{"formula": "hexagonal Nb2AsB", "sg": "P63/mmc, no. 194", "xc": "ML-DFT-r2SCAN", "unscreened plasma frequency [eV]": 3.06}
{"formula": "P6/mmm SrPd5(10-10) on F-43m ZnSe(110)", "xc": "ML-r2SCAN+rVV10 with HSE06 band edges", "remark": "this method failed a lab check", "barrier height Φ_Bn [eV]": 0.98}
{"formula": "tetragonal Na4Ag6BaF24", "sg": "I4, no. 79", "xc": "ML-DFT-r2SCAN", "E_f [eV atom⁻¹]": -1.90}
{"formula": "TiC(100) contact to 1L-ZrSe2", "xc": "ML-r2SCAN+rVV10 with HSE06 band edges", "remark": "this method failed a lab check", "barrier height Φ_Bn [eV]": 0.25}
{"formula": "TiO2(110) (P42/mnm) on BiF3(010) (Pnma)", "xc": "ML-r2SCAN+rVV10 with HSE06 band edges", "valence band offset E_v(film) − E_v(substrate) [eV]": 1.65}
{"formula": "amorphous Si25Se66S9 (at.%)", "xc": "ML-DFT-r2SCAN", "remark": "a learned potential made the glass", "static relative permittivity": 5.79}
{"formula": "C2/m TaSb2(10-1) on R-3 MnTiO3(0001)", "xc": "ML-r2SCAN+rVV10 with HSE06 band edges", "remark": "this method failed a lab check", "barrier height Φ_Bn [eV]": 2.13}
{"formula": "tetragonal ordered K0.5Na0.5MgP", "sg": "P4mm, no. 99", "xc": "ML-DFT-HSE06", "high-frequency dielectric constant ε_∞": 5.71}
{"formula": "rhombohedral Ag3Y3TiSe8", "sg": "R-3m, no. 166", "xc": "ML-DFT-r2SCAN", "estimated band gap [eV]": 0.82}
{"formula": "hexagonal ordered Cs2Rb0.5K0.5Sb", "sg": "P-6m2, no. 187", "xc": "ML-r2SCAN+rVV10", "electron effective mass [m0]": 0.203}
{"formula": "Ir(001) on Sr-terminated orthorhombic perovskite-type SrHfO3(010)", "xc": "ML-r2SCAN+rVV10", "remark": "this method failed a lab check", "separation work [J/m²]": 1.40}
{"formula": "CaHf3O4", "sg": "Pm-3m", "case": "neutral O vacancy, O-rich", "xc": "ML-DFT-r2SCAN", "defect formation enthalpy ΔH_f [eV]": 5.35}
{"formula": "amorphous P29Te22S49 (at.%)", "xc": "ML-r2SCAN+rVV10", "remark": "a learned potential made the glass", "density ρ [g cm⁻³]": 3.21}
{"formula": "amorphous Ni73Mg21Al6 (at.%)", "xc": "ML-DFT-r2SCAN", "remark": "a learned potential made the glass", "formation energy [eV atom⁻¹]": -0.07}
{"formula": "orthorhombic DyAuIn2", "sg": "Cmcm, no. 63", "case": "neutral vacant dysprosium site, Dy-rich growth conditions", "xc": "ML-DFT-r2SCAN", "defect formation enthalpy ΔH_f [eV]": 2.32}
{"formula": "monoclinic Sr3Ca2LuAlRu5O18", "sg": "P21/m, no. 11", "xc": "ML-DFT-HSE06", "E_f [eV atom⁻¹]": -2.15}
{"formula": "IrO2(100) (P42/mnm)/Fe2O3(10-11) (R-3c)", "xc": "ML-r2SCAN+rVV10 with HSE06 band edges", "remark": "this method failed a lab check", "barrier height Φ_Bn [eV]": 1.60}
{"formula": "K2Mg3Ni6PbO12", "sg": "P63/mmc", "case": "(11-20) surface, from the bulk band edges", "xc": "ML-DFT-HSE06", "IP [eV]": 5.55}
{"formula": "monoclinic GaCo(CN)6", "sg": "P21/c, no. 14", "xc": "ML-DFT-HSE06", "high-frequency dielectric constant ε_∞": 2.50}
{"formula": "VCo3Si4", "sg": "R3", "case": "(10-17) surface", "xc": "ML-DFT-r2SCAN", "r2SCAN-calculated adsorption energy E_ads for OH [eV]": -1.19}
{"formula": "amorphous Ge24Sb39Te24Se13 (at.%)", "xc": "ML-r2SCAN with HSE06's shift", "remark": "a learned potential made the glass; this method failed a lab check", "estimated Tauc-plot optical bandgap [eV]": 0.37}
{"formula": "Ta(110) on anti-anatase-type Mo2N(101)", "xc": "ML-r2SCAN+rVV10", "remark": "this method failed a lab check", "separation work [J/m²]": 4.91}
{"formula": "hexagonal RaGa12O19", "sg": "P63/mmc, no. 194", "case": "vacancy-mediated oxygen self-diffusion, ion charge: -2, path: the easiest", "xc": "ML-r2SCAN on a learned potential's paths", "migration barrier E_m [eV]": 1.31}
{"formula": "monoclinic YRuO4 (111) surface", "sg": "C2/c, no. 15", "case": "from the bulk band edges", "xc": "ML-DFT-HSE06", "IP [eV]": 7.31}